Machine-learning estimates, not calculations

Task: estimate the ML-predicted HSE06 hybrid DFT result for a C-for-Ge substitution paired with Cr at an interstitial site in zinc-blende Si0.5Ge0.5 (ordered alloy phase).
Answer: binding energy (positive if they attract) (between neutral defects) 0.38 eV

Q: What does ML-HSE06 hybrid DFT give for a Ga-for-Al substitution paired with a W-for-Al substitution in θ-alumina in C2/m, monoclinic?
A: The binding energy (positive if they attract) (Fermi level at the conduction band's bottom) is 0.05 eV.

Q: What does ML-estimated HSE06 hybrid DFT give for a Fe-for-Si substitution paired with a Ga-for-Si substitution in quartz (silica) in P3_221, trigonal?
A: The binding energy (positive if they attract) (Fe_Si(+1) + Ga_Si(0) → Fe_Si–Ga_Si(+1)) is 0.6 eV.

Task: estimate the surrogate HSE06 hybrid DFT result for an As-for-O substitution paired with a La-for-Hf substitution in ordered Hf0.5Zr0.5O2 in Pc, monoclinic (ordered alloy phase).
Answer: binding energy (positive if they attract) (As_O(+7) + La_Hf(-1) → As_O–La_Hf(+6)) 1.64 eV

Task: estimate the ML-HSE06 hybrid DFT result for Cl on C's site next to P on Si's site in 3C-SiC in F-43m.
Answer: binding energy (positive if they attract) (between neutral defects) 0.87 eV

Q: What does ML-estimated HSE06 hybrid DFT give for a substitutional Ag impurity paired with a substitutional Sr impurity in silicon?
A: The binding energy (positive if they attract) (Ag_Si(0) + Sr_Si(+1) → Ag_Si–Sr_Si(+1)) is 2.2 eV.

Q: What does surrogate HSE06 hybrid DFT give for a N-for-O substitution paired with Mn at an interstitial site in ferroelectric orthorhombic hafnium oxide?
A: The binding energy (positive if they attract) (N_O(-1) + Mn_i(-2) → N_O–Mn_i(-3)) is -0.07 eV.

Task: estimate the ML-HSE06 hybrid DFT result for a Mo-for-Al substitution paired with a Si-for-Al substitution in aluminum nitride.
Answer: binding energy (positive if they attract) (Mo_Al(+2) + Si_Al(+1) → Mo_Al–Si_Al(+3)) -1.01 eV

Q: What does surrogate HSE06 hybrid DFT give for an Al-for-Ga substitution paired with Mn at an interstitial site in gallium nitride?
A: The binding energy (positive if they attract) (Al_Ga(0) + Mn_i(+3) → Al_Ga–Mn_i(+3)) is 0.03 eV.

Task: estimate the estimated HSE06 hybrid DFT result for Fe on Ga's site next to interstitial Mn in zinc-blende GaP in F-43m.
Answer: binding energy (positive if they attract) (between neutral defects) 1.42 eV

Task: estimate the surrogate HSE06 hybrid DFT result for As on C's site next to interstitial Li in C in Fd-3m.
Answer: binding energy (positive if they attract) (As_C(+1) + Li_i(-1) → As_C–Li_i(0)) 3.27 eV

Q: What does ML-predicted HSE06 hybrid DFT give for a Hf-for-La substitution paired with Cl at an interstitial site in hexagonal lanthanum oxide?
A: The binding energy (positive if they attract) (Hf_La(+1) + Cl_i(+2) → Hf_La–Cl_i(+3)) is 0.32 eV.

Q: What does ML-HSE06 hybrid DFT give for Se on O's site next to a vacancy of Ge in rutile GeO2 in P42/mnm?
A: The binding energy (positive if they attract) (between neutral defects) is 4.47 eV.

Q: What does surrogate HSE06 hybrid DFT give for C at an interstitial site paired with H at an interstitial site in gallium arsenide?
A: The binding energy (positive if they attract) (C_i(-1) + H_i(+1) → C_i–H_i(0)) is 1.87 eV.

Task: estimate the estimated HSE06 hybrid DFT result for Sc on Zr's site next to a vacancy of Zr in monoclinic ZrO2 in P21/c.
Answer: binding energy (positive if they attract) (Sc_Zr(-1) + v_Zr(-4) → Sc_Zr–v_Zr(-5)) -0.57 eV

Task: estimate the ML-estimated HSE06 hybrid DFT result for a missing Ti atom paired with C at an interstitial site in rutile titanium dioxide.
Answer: binding energy (positive if they attract) (v_Ti(0) + C_i(+4) → v_Ti–C_i(+4)) 1.55 eV